Machine-learning estimates, not calculations

formula & space group & case & method & remark & result \\
\hline
monoclinic hafnium dioxide & P2_1/c & carbon-niobium pair (CHf–NbHf) & estimated HSE06 & shallow levels aren't counted & transition level (4+/3+) above Ev 0.07 eV \\
monoclinic gallia & - & phosphorus-gallium pair (P_O–Ga_i) & ML-HSE06 & shallow levels aren't counted & transition level (6+/4+) above Ev 1.14 eV \\
cubic C (carbon) & Fd-3m & carbon-chlorine pair (C_i–Cl_i) & surrogate HSE06 & shallow levels aren't counted & donor level (1+/0) above Ev 2.19 eV \\
bixbyite yttrium(III) oxide & - & sulfur-iron pair (S_O–Fe_i) & ML-predicted HSE06 & shallow levels aren't counted & acceptor level (0/1−) above Ev 5.42 eV \\